Surrogate-model predictions

surrogate r²SCAN+rVV10 gives tetragonal V3B2(201)/cubic ScPd3(110) a work per unit area to separate the interface into two free surfaces of 4.1 J/m^2.
surrogate r²SCAN+rVV10 predicts that P63/mmc Pt2Si3(10-10) on Im-3m W(100) has a work per unit area to separate the interface into two free surfaces of 4.7 J/m^2.
surrogate r²SCAN+rVV10 gives Fm-3m K2PtCl6(100) on P42/mmc PtS(101) a work per unit area to separate the interface into two free surfaces of 0.5 J/m^2.
surrogate r²SCAN+rVV10 predicts that orthorhombic CaAg(010)/cubic YPt2(110) has a work per unit area to separate the interface into two free surfaces of 2.3 J/m^2.
surrogate r²SCAN+rVV10 predicts that cubic GaP(110)/triclinic CaGe2O5(010) has a work per unit area to separate the interface into two free surfaces of 0.6 J/m^2.
surrogate r²SCAN+rVV10 gives orthorhombic SrZnO2(001)/orthorhombic RuP2(010) a work per unit area to separate the interface into two free surfaces of 1.5 J/m^2.
surrogate r²SCAN+rVV10 predicts that cubic MgAg(100)/tetragonal IrO2(110) has a work per unit area to separate the interface into two free surfaces of 4.1 J/m^2.
surrogate r²SCAN+rVV10 gives cubic GaP(110)/rhombohedral CuAlO2(01-12) a work per unit area to separate the interface into two free surfaces of 0.5 J/m^2.
surrogate r²SCAN+rVV10 gives Fm-3m RbI(100) on P43212 SiO2(001) a work per unit area to separate the interface into two free surfaces of 1 J/m^2.
surrogate r²SCAN+rVV10 predicts that hexagonal Ti3AlC2(0001)/cubic TlCl(110) (remark: this method failed a lab check: work of separation) has a work per unit area to separate the interface into two free surfaces of 1.8 J/m^2.
surrogate r²SCAN+rVV10 gives Pm-3m YB6(110) on P4/nmm NdOCl(001) (remark: this method failed a lab check: work of separation) a work per unit area to separate the interface into two free surfaces of 0.6 J/m^2.
surrogate r²SCAN+rVV10 gives cubic Au(110)/hexagonal Mg(0001) a work per unit area to separate the interface into two free surfaces of 2.6 J/m^2.
surrogate r²SCAN+rVV10 predicts that cubic MgPd(100)/hexagonal Ho(10-10) has a work per unit area to separate the interface into two free surfaces of 3.4 J/m^2.
surrogate r²SCAN+rVV10 gives hexagonal CdS(0001)B/cubic GaAs(111)B a work per unit area to separate the interface into two free surfaces of 1.1 J/m^2.
surrogate r²SCAN+rVV10 gives Pnnm Pd2B(101) on R-3m RbLuO2(0001) (remark: this method failed a lab check: work of separation) a work per unit area to separate the interface into two free surfaces of 0.6 J/m^2.
surrogate r²SCAN+rVV10 predicts that cubic Mo(111)/cubic Fe(111) has a work per unit area to separate the interface into two free surfaces of 4.4 J/m^2.
surrogate r²SCAN+rVV10 gives tetragonal MoB(001)/rhombohedral Ti5Al2C3(0001) a work per unit area to separate the interface into two free surfaces of 5.2 J/m^2.
surrogate r²SCAN+rVV10 gives orthorhombic Y4C5(100)/tetragonal BaTe2(101) (remark: this method failed a lab check: work of separation) a work per unit area to separate the interface into two free surfaces of 1.6 J/m^2.
surrogate r²SCAN+rVV10 gives Pa-3 CuS2(100) on I4/mmm SnF4(001) (remark: this method failed a lab check: work of separation) a work per unit area to separate the interface into two free surfaces of 0.4 J/m^2.
surrogate r²SCAN+rVV10 predicts that tetragonal FePt(001)/hexagonal TaSi2(0001) has a work per unit area to separate the interface into two free surfaces of 5 J/m^2.
surrogate r²SCAN+rVV10 predicts that F-43m ScNiSb(110) on Pm-3m BaZrO3(110) has a work per unit area to separate the interface into two free surfaces of 2 J/m^2.
surrogate r²SCAN+rVV10 gives cubic Pb(111)/tetragonal Mo2N(001) a work per unit area to separate the interface into two free surfaces of 1.8 J/m^2.
surrogate r²SCAN+rVV10 predicts that cubic ThRh3(100)/cubic SrS(100) (remark: this method failed a lab check: work of separation) has a work per unit area to separate the interface into two free surfaces of 1.7 J/m^2.
surrogate r²SCAN+rVV10 gives hexagonal Ru7B3(10-10)/W(110) (Im-3m) a work per unit area to separate the interface into two free surfaces of 5.7 J/m^2.
surrogate r²SCAN+rVV10 predicts that Fm-3m Rh(111) on P42/nmc ZrO2(100) (remark: this method failed a lab check: work of separation) has a work per unit area to separate the interface into two free surfaces of 1.6 J/m^2.
surrogate r²SCAN+rVV10 gives orthorhombic NiB(010)/cubic LaTe(100) a work per unit area to separate the interface into two free surfaces of 1.7 J/m^2.
surrogate r²SCAN+rVV10 predicts that trigonal PtSe2(0001)/hexagonal LaSeF(0001) (remark: this method failed a lab check: work of separation) has a work per unit area to separate the interface into two free surfaces of 0.2 J/m^2.
surrogate r²SCAN+rVV10 gives cubic PrHg(100)/hexagonal La(0001) a work per unit area to separate the interface into two free surfaces of 1.9 J/m^2.
surrogate r²SCAN+rVV10 gives R-3m Pt3Te4(0001) on P-62m TaN(11-20) a work per unit area to separate the interface into two free surfaces of 0.5 J/m^2.
surrogate r²SCAN+rVV10 predicts that cubic ScB12(111)/cubic TiW(111) [bcc (111)] has a work per unit area to separate the interface into two free surfaces of 5.7 J/m^2.
surrogate r²SCAN+rVV10 predicts that cubic K(110)/cubic Co2MnSn(110) has a work per unit area to separate the interface into two free surfaces of 1.1 J/m^2.
surrogate r²SCAN+rVV10 gives cubic ScS(100)/orthorhombic ZrSi2(010) a work per unit area to separate the interface into two free surfaces of 3 J/m^2.